Source of all values: a machine-learned model estimating the named method's output, not calculations or measurements. Some random noise has been added.

The ML-estimated DFT-HSE06 number for the binding energy (positive means attraction) for neutral defects of the C-Sn pair (C$_{i}$–Sn$_{W}$) in 2H-WSe$_{2}$ is 0.80 eV.
In this work, the E_b for neutral pair from neutral constituents (positive if bound) for an arsenic–gold defect pair (As_P–Au_i) in ZB InP at the ML-estimated DFT-HSE06 level is 0.30 eV.
As for the Ag_i defect held at a vacancy with two In on neighbouring lattice sites in α-germanium, the trapping energy (energy released when the neutral cluster binds one more neutral interstitial) with ML-estimated DFT-HSE06 comes out at about 2.57 eV.
Estimated total binding energy for a single Be2V defect in Ge (remark: all defects neutral) (ML-estimated DFT-HSE06): about 1.2 eV.
Here the E_b for neutral defects (> 0 is attractive) for an Ag–vacancy defect pair (Ag_{i}–Vac_{O}) in zirconium silicate (I41/amd) is given by ML-estimated DFT-HSE06 as 3.3 eV.
Result for Au(111) on MoB(112) with 4.3e14 atoms/cm² of S trapped beneath the film (remark: not checked against measurements), ML-estimated DFT-r2SCAN level, separation energy per unit area (after relaxation, impurity kept on the side that minimizes the energy): 0.32 J m-2.
ML-estimated DFT-r2SCAN segregation energy (energy change on moving the dopant from inside the semiconductor to its most stable interface site) for Zn at an interstitial site at the interface that Ge(111) forms with Hf$_5$Ge$_3$ (remark: an idealized interface): about -1.6 eV.
In ML-estimated DFT-HSE06, the binding energy of the complex (positive = bound) for neutral pair from neutral constituents associated with an Au$_\text{Si}$-Na$_\text{Si}$ pair in zinc blende SiGe (F$\bar{4}$3m, ordered mixed crystal) is about 1.0 eV.
The ML-estimated DFT-HSE06 value of the pairing energy (isolated neutral defects minus neutral pair, positive if bound) for the nearest-neighbour pair of one Zn atom adsorbed on the sheet and one Mn atom adsorbed on the sheet in single-layer WS$_2$ is about 2.22 eV.
This section concerns a copper dopant on a boron site complexed with an yttrium dopant on a boron site in hexagonal BN, whose binding energy (positive means attraction) for neutral pair from neutral constituents in ML-estimated DFT-HSE06 is 1.14 eV.
Note on a Ru interstitial defect next to substitutional Bi on the S site in cubic zinc monosulfide: binding energy (neutral defects, positive = bound) with ML-estimated DFT-HSE06 is 2.70 eV.
For a pair made of a B interstitial defect and Zr-site Mn in zircon-type ZrSiO4, we find the ML-estimated DFT-HSE06 binding energy for neutral pair from neutral constituents (energy cost of separating the pair) to be 6.7 eV.
Going by ML-estimated DFT-HSE06, the binding energy Eb (neutral pair from neutral constituents, > 0 is attractive) for the complex formed by an O vacancy and a N interstitial defect (V_O–N_i) in fluorite cerium dioxide should be 4.4 eV.
At the ML-estimated DFT-HSE06 level, the binding energy (positive if they attract) (between neutral defects) for the In_Si-O_i associate in zinc-blende SiGe (#216, long-range-ordered alloy) is about 0.8 eV.
Next is the $\mathrm{V_{O}}$–$\mathrm{Be_{N}}$ complex in sinoite (disilicon dinitride oxide), where ML-estimated DFT-HSE06 puts the association energy (neutral pair from neutral constituents, positive if bound) at 2.19 eV.
ML-estimated r2SCAN+rVV10 | NiAl(110) on N-terminated tungsten carbide-structured TaN(10$\bar{1}$2) with 13.2 C atoms per square nanometre trapped beneath the film (remark: this method has passed no lab check, and failed one on pairs that react) | relaxed separation work | about 1.47 J m-2
ML-estimated DFT-HSE06 association energy (isolated defects minus complex) for neutral pair from neutral constituents for the platinum-selenium pair (Pt$_\text{C}$–Se$_\text{C}$) in cubic diamond (carbon): 2.28 eV.
